Output of a DFT surrogate for materials that may not exist:

triclinic Sr4Ti4O11 (No. 1); ML-DFT (r2SCAN); largest phonon frequency in the Brillouin zone 810 1/cm
monoclinic K2NpSbTe4 (No. 10); ML-r2SCAN+rVV10 shifted to the HSE06 gap; predicted excess of the optical onset over the energy gap 0.33 eV
Tm2FeCo3 (R-3m); ML-DFT (r2SCAN); R at λ = 633 nm 60 %
cubic ScRhPdGa (No. 216); ML-DFT (r2SCAN); reflectance R(λ_dip) 35 %